Surrogate-model predictions

compound & method & remark & ideal work of separation [J/m^2] \\
\hline
Li(100) on Mg$_2$Sn(111) & surrogate r²SCAN+rVV10 & this method failed a lab check: work of separation & 1.07 \\
LuPd(110) on TiO$_2$(101) [P4$_2$/mnm] & surrogate r²SCAN+rVV10 & this method failed a lab check: work of separation & 2.51 \\
Bi(0001) on GaN(11−20) (wurtzite structure) & surrogate r²SCAN+rVV10 & this method failed its lab check & 0.57 \\
Ir$_3$Si$_4$(100) on tetragonal BaTiO$_3$(100) & surrogate r²SCAN+rVV10 & this method failed a lab check: work of separation & 2.01 \\
NbSe$_2$(0001) on SnSe(100) [Pnma] & surrogate r²SCAN+rVV10 & this method failed a lab check: work of separation & 0.48 \\
P6/mmm YCo5(0001) on P-3m1 Ge2As2Te5(0001) & surrogate r²SCAN+rVV10 & this method failed a lab check: work of separation & 1.76 \\
Ru(0001) in contact with B-terminated W$_2$B(001) & surrogate r²SCAN+rVV10 & this method has passed no lab check, and failed one on pairs that react & 4.98 \\
Nb$_2$Se(001) on HfTe$_2$(0001) & surrogate r²SCAN+rVV10 & - & 0.55 \\
Ti$_2$AlC(0001) on WSi$_2$(110) & surrogate r²SCAN+rVV10 & - & 4.96 \\
Sc$_5$Ge$_3$(10$\bar{1}$0) on Re(10$\bar{1}$0) & surrogate r²SCAN+rVV10 & - & 3.98 \\
CdTe(110) on SrTiO$_3$(100) & surrogate r²SCAN+rVV10 & - & 0.41 \\
SiS$_2$(010) on CsPbCl$_3$(100) & surrogate r²SCAN+rVV10 & - & 0.3 \\